Estimated by a model fitted to DFT

According to ML-predicted HSE06, Li<sub>Ti</sub>-Sn<sub>Ti</sub> in antiferrodistortive SrTiO<sub>3</sub> (remark: shallow levels aren't counted) has a (0/-) CTL above the VBM of 0.49 eV.

At the estimated r2SCAN level, K interstitial migration in tetragonal SnO<sub>2</sub> (P4<sub>2</sub>/mnm, #136) (rutile, singly positive) shows a migration barrier of 0.37 eV.

According to ML-estimated HSE06, Ge<sub>Si</sub>-Ni<sub>i</sub> in 4H-SiC has a binding energy E<sub>b</sub> (energy cost of separating the pair) for neutral pair from neutral constituents of 0.08 eV.

At the estimated HSE06 level, Zr<sub>Al</sub>-Na<sub>i</sub> in sapphire (Al<sub>2</sub>O<sub>3</sub>) shows a binding energy E<sub>b</sub> (energy cost of separating the pair) for E<sub>F</sub> at the CBM of 1.48 eV.

At the ML-estimated HSE06 level, C on N's site next to Zn on Al's site in wurtzite AlN (P63mc) shows a binding energy E<sub>b</sub> (energy cost of separating the pair) for C<sub>N</sub><sup>0</sup> + Zn<sub>Al</sub><sup>-</sup> ⇌ (C<sub>N</sub>-Zn<sub>Al</sub>)<sup>-</sup> of 0.51 eV.

According to ML-predicted HSE06, Ti<sub>Zn</sub>-V<sub>In</sub> in monoclinic InGaZnO<sub>4</sub> (P2/m, #10) (an ordered alloy) (remark: shallow levels aren't counted) has a (2+/0) CTL above the VBM of 0.66 eV.

According to ML-estimated HSE06, Cu<sub>i</sub>-Zr<sub>i</sub> in monoclinic ZrO<sub>2</sub> (P2<sub>1</sub>/c, #14) has a binding energy E<sub>b</sub> (energy cost of separating the pair) for Cu<sub>i</sub><sup>+</sup> + Zr<sub>i</sub><sup>3+</sup> ⇌ (Cu<sub>i</sub>-Zr<sub>i</sub>)<sup>4+</sup> of -0.1 eV.

According to ML-HSE06, C on O's site next to interstitial Cr in monoclinic HfO2 (P21/c) (remark: shallow levels aren't counted) has a (4+/2+) CTL above the VBM of 2.17 eV.

At the ML-predicted HSE06 level, In<sub>Zn</sub>-Si<sub>Zn</sub> in ZnTe shows a binding energy E<sub>b</sub> (energy cost of separating the pair) for neutral pair from neutral constituents of 0.51 eV.

According to ML-estimated r2SCAN, V<sub>Ga</sub>-mediated La<sub>Ga</sub> diffusion in monoclinic Ga<sub>2</sub>O<sub>3</sub> (C2/m, #12) (β-phase, triply negative) has a migration barrier of 2.36 eV.

According to ML-predicted r2SCAN, C interstitial migration in cubic Cu<sub>2</sub>O (Pn-3m, #224) (cuprite, doubly negative) has a migration barrier of 1.28 eV.

According to ML-predicted HSE06, Cu<sub>Ti</sub>-Y<sub>Ti</sub> in anatase TiO<sub>2</sub> (I4<sub>1</sub>/amd, #141) has a binding energy E<sub>b</sub> (energy cost of separating the pair) for Cu<sub>Ti</sub><sup>-</sup> + Y<sub>Ti</sub><sup>-</sup> ⇌ (Cu<sub>Ti</sub>-Y<sub>Ti</sub>)<sup>2-</sup> of 0.24 eV.

According to ML-HSE06, Ag on Si's site next to interstitial Cu in diamond cubic Si (Fd-3m) has a binding energy E<sub>b</sub> (energy cost of separating the pair) for Ag<sub>Si</sub><sup>0</sup> + Cu<sub>i</sub><sup>+</sup> ⇌ (Ag<sub>Si</sub>-Cu<sub>i</sub>)<sup>+</sup> of 0.61 eV.

According to ML-estimated HSE06, Cu<sub>Hf</sub>-Si<sub>Hf</sub> in tetragonal HfSiO<sub>4</sub> (I4<sub>1</sub>/amd, #141) has a binding energy E<sub>b</sub> (energy cost of separating the pair) for Cu<sub>Hf</sub><sup>3-</sup> + Si<sub>Hf</sub><sup>0</sup> ⇌ (Cu<sub>Hf</sub>-Si<sub>Hf</sub>)<sup>3-</sup> of 0.61 eV.

According to ML-HSE06, Ca<sub>Hf</sub>-Ta<sub>Hf</sub> in monoclinic ordered Hf<sub>0.5</sub>Zr<sub>0.5</sub>O<sub>2</sub> (Pc, #7) (an ordered alloy) (remark: shallow levels aren't counted) has a (2-/3-) CTL below the CBM of 0.21 eV.

At the ML-predicted r2SCAN level, O interstitial migration in GaN (doubly positive) shows a migration barrier of 1.94 eV.